Formula & Space group & Method & Reflectance (650 nm) [%] \\
\hline
TlSnSe$_2$ & No. 123 & ML-DFT-r2SCAN & 44.8 \\
ordered IrIn$_{0.75}$Al$_{0.25}$ & No. 123 & ML-DFT-r2SCAN & 52.1 \\
HfAu5 & Cmmm & ML-DFT-r2SCAN & 54.6 \\
Ti$_4$Ir$_3$ & No. 2 & ML-DFT-r2SCAN & 56.0 \\
Ti2Te3 & P-31m & ML-r2SCAN+rVV10 & 37.1 \\
Hf2AlB & R-3m & ML-DFT-r2SCAN & 48.8 \\
TiV$_2$ & No. 156 & ML-DFT-r2SCAN & 61.6 \\
La2Pd8Ge & C2/m & ML-DFT-r2SCAN & 54.2 \\
Zr3Mg3PdCuFe & Cm & ML-DFT-r2SCAN & 60.6 \\
Sr$_3$Ga$_9$Zn$_2$ & No. 71 & ML-DFT-r2SCAN & 62.4 \\
CoZn3 & P63/mmc & ML-DFT-r2SCAN & 60.5 \\
Pt$_{14}$PTe$_{13}$ & No. 146 & ML-DFT-r2SCAN & 53.1 \\
Th$_4$Mn$_3$Cu & No. 25 & ML-DFT-r2SCAN & 66.8 \\
La$_2$NiPd$_3$Ga$_4$ & No. 115 & ML-DFT-r2SCAN & 62.0 \\
Sc2Ni12Ge3 & P4/mbm & ML-DFT-r2SCAN & 63.5 \\
Ca$_3$Sc$_6$In$_4$Ag$_{10}$ & No. 12 & ML-DFT-r2SCAN & 56.3 \\